| Compound | Symmetry | Theory | Magnetic moment per atom [Bohr magnetons per atom] |
|---|---|---|---|
| Ga3MgNa2F12 | P-1, No. 2 | ML-r2SCAN | 0.000 |